# Output of a DFT surrogate for real and hypothetical materials

Calculations on a film of Pt3Sn on GaAs(110) with ML-r2SCAN meta-GGA yield a specific interfacial energy of 0.29 J/m^2.

With ML-r2SCAN meta-GGA, we obtain for a film of Mg2Y on O-terminated diamond(110) a specific interfacial energy of -3.76 J/m^2.

With ML-r2SCAN meta-GGA, we obtain for Pd5B2 on CdS(0001) a specific interfacial energy of 0.81 J/m^2.

With ML-r2SCAN meta-GGA, we obtain for a film of ZrVSi on Si(001), with interfacial Ti a specific interfacial energy of 0.53 J/m^2.

Calculations on a film of HfSi on BeTe(001) with ML-r2SCAN meta-GGA yield a specific interfacial energy of 1.17 J/m^2.

With ML-r2SCAN meta-GGA, we obtain for a film of LaSi on GaN(10-10) a specific interfacial energy of 0.54 J/m^2.

With ML-r2SCAN meta-GGA, we obtain for a film of Au2Bi on α-Ga2O3(0001) a specific interfacial energy of 0.99 J/m^2.

Calculations on a film of GdB2 on H-terminated diamond(110) with ML-r2SCAN meta-GGA yield a specific interfacial energy of 0.69 J/m^2.

Calculations on a film of TiIr3 on H-terminated diamond(110) with ML-r2SCAN meta-GGA yield a specific interfacial energy of 1.41 J/m^2.

With ML-r2SCAN meta-GGA, we obtain for a film of Pd2Ge on 3C-SiC(110) a specific interfacial energy of 2.13 J/m^2.

With ML-r2SCAN meta-GGA, we obtain for a film of VGe2 on InGaP2(110) a specific interfacial energy of 0.98 J/m^2.

With ML-r2SCAN meta-GGA, we obtain for a film of IrSi on Ge(110) a specific interfacial energy of 1.10 J/m^2.

With ML-r2SCAN meta-GGA, we obtain for Ni2B on β-Ga2O3(100) a specific interfacial energy of 2.11 J/m^2.

Calculations on a film of ErGa2 on Si(001), with interfacial F with ML-r2SCAN meta-GGA yield a specific interfacial energy of -0.15 J/m^2.

With ML-r2SCAN meta-GGA, we obtain for MoRh3 on InAlP2(001) a specific interfacial energy of 0.08 J/m^2.

With ML-r2SCAN meta-GGA, we obtain for Sc2Sb on In2AsP(001) a specific interfacial energy of -0.91 J/m^2.